# A fitted model's guesses

According to ML-r2SCAN+rVV10, P4/mmm NbRu(111) on Pna21 CdP2(100) (remark: this method failed a lab check) has an ideal work of separation (W$_{sep}$) of 2.8 J m⁻².
At the ML-r2SCAN+rVV10 level, monoclinic SrBi$_2$O$_4$(100) on cubic Si(100), coincidence cell 2 (remark: this method failed a lab check) shows an ideal work of separation (W$_{sep}$) of 0.8 J m⁻².
According to ML-r2SCAN+rVV10, fluorite-type PrH$_2$(111) on orthorhombic Sr$_2$PdO$_3$(101) (remark: this method failed a lab check) has an ideal work of separation (W$_{sep}$) of 1.1 J m⁻².
According to ML-r2SCAN+rVV10, chalcopyrite CuAlTe$_2$(110) on monoclinic BiVO$_4$(11$\bar{1}$) (remark: this method failed a lab check) has an ideal work of separation (W$_{sep}$) of 0.7 J m⁻².
According to ML-r2SCAN+rVV10, cubic YP(100) on hexagonal Nb$_4$AlC$_3$(0001) (remark: this method failed a lab check) has an ideal work of separation (W$_{sep}$) of 2.6 J m⁻².
At the ML-r2SCAN+rVV10 level, WC-type MoP(10$\bar{1}$0) on rutile CoF$_2$(100) (remark: this method failed a lab check) shows an ideal work of separation (W$_{sep}$) of 0.7 J m⁻².
At the ML-r2SCAN+rVV10 level, Cmcm ZrSi2(010) on R-3m Ba2NF(10-14) (remark: this method failed a lab check) shows an ideal work of separation (W$_{sep}$) of 1.8 J m⁻².
According to ML-r2SCAN+rVV10, wurtzite-derived Zn$_2$PN$_3$(100) on cubic InP(111)B, coincidence cell 2 (remark: this method failed a lab check) has an ideal work of separation (W$_{sep}$) of 1.3 J m⁻².
According to ML-r2SCAN+rVV10, monoclinic InTaO$_4$(110) on tetragonal SrO$_2$(001) (remark: this method failed a lab check) has an ideal work of separation (W$_{sep}$) of 0.8 J m⁻².
At the ML-r2SCAN+rVV10 level, tetragonal Bi$_2$O$_2$Te(103) on cubic Xe(110) (remark: this method failed a lab check) shows an ideal work of separation (W$_{sep}$) of 0.2 J m⁻².
According to ML-r2SCAN+rVV10, I4/mmm Na2HgO2(001) on F-43m CdSe(110) (remark: this method failed a lab check) has an ideal work of separation (W$_{sep}$) of 0.3 J m⁻².
At the ML-r2SCAN+rVV10 level, rhombohedral B$_6$P(0001) on cubic ZnGa$_2$O$_4$(110) (remark: this method failed a lab check) shows an ideal work of separation (W$_{sep}$) of 3.0 J m⁻².
According to ML-r2SCAN+rVV10, P42/mnm MgF2(100) on I-42d SiO2(100) (remark: this method failed a lab check) has an ideal work of separation (W$_{sep}$) of 2.0 J m⁻².
According to ML-r2SCAN+rVV10, Fm-3m CaF2(110) on Fm-3m MgS(100) (remark: this method failed a lab check) has an ideal work of separation (W$_{sep}$) of 0.7 J m⁻².
According to ML-r2SCAN+rVV10, tetragonal Ta$_3$B$_2$(100) on cubic Si(110), coincidence cell 2 (remark: this method failed a lab check) has an ideal work of separation (W$_{sep}$) of 4.0 J m⁻².
At the ML-r2SCAN+rVV10 level, hexagonal WC(11$\bar{2}$0) on antifluorite Na$_2$O(111), coincidence cell 2 (remark: this method failed a lab check) shows an ideal work of separation (W$_{sep}$) of 1.1 J m⁻².